At the ML-r2SCAN level, Ba2CdMo3O15Te in P-1 shows a predicted energy gap of 3.3 eV.
According to ML-r2SCAN, Al8MgSr3 in R3m has a shear modulus μ of 35 GPa.
According to ML-r2SCAN, Pt2ZrO6 in Pnna (at 300 K) has a phonon thermal conductivity of the isotopically pure crystal of 22 W/(m·K).
At the ML-r2SCAN level, the Pt host with P solute at T = 900 K shows a ΔG_seg at grain boundaries of -1.4 eV.
According to ML-r2SCAN+D4, the (100) surface of RbPb2IBr4 in I4/mcm has a specific surface energy of 0.2 J/m^2.
At the ML-r2SCAN level, the (10-10) facet of dibarium germanate (Ba2GeO4) in P-3m1 shows an IP of 4.1 eV.
At the ML-r2SCAN+rVV10 level, HgS2Zn in P-4m2 shows a hole effective mass mh* of 0.7 m0.
At the ML-r2SCAN level, S2Sc4Si in Cmc2_1 shows an incompressibility of 92 GPa.
According to ML-r2SCAN with hybrid band edges, a film of B2Ca2O5 on Ge (remark: a learned potential made the glass; this method failed a lab check) has an electron barrier height of 3.4 eV.
At the ML-r2SCAN+U level, Rb2FeF4 in I4/mmm shows a shear modulus μ of 19 GPa.
According to ML-r2SCAN, Ti5Ge3 deposited on InAlP2(001) has a specific interface energy γi of 0.0 J/m^2.
At the ML-r2SCAN level, largely disordered Zr3Ca deposited on HfSiO4 (remark: a learned potential made the glass; this method failed a lab check) shows a Φm,eff of 3.7 eV.
At the ML-r2SCAN with HSE06 band edges level, phosphorus on the silicon site (P_Si) in Ca2GeMg2Si in P4mm (remark: further charges may be stable) shows a donor level (+/0) above Ev of 0.4 eV.
At the ML-r2SCAN+rVV10 with HSE06 band edges level, Al(111)/CaMoO4(001) (scheelite structure) shows an n-type barrier height of 0.4 eV.
At the ML-r2SCAN level, the (131) facet of strontium carbonate (SrCO3) in Cmcm (from the bulk band edges) shows an IP of 5.8 eV.
According to ML-r2SCAN, non-crystalline Zn–Al–In–O (29.9 at.% Zn, 12.9 at.% Al, 3.2 at.% In and 54 at.% O) (remark: a learned potential made the glass) has a dielectric constant κ (static) of 11.